{"compound": "KMgF₃(110)/V₂MoO₈(010) heterostructure", "method": "ML-r2SCAN+rVV10 with HSE06 band edges", "valence band offset of KMgF₃ with respect to V₂MoO₈ [eV]": -2.9}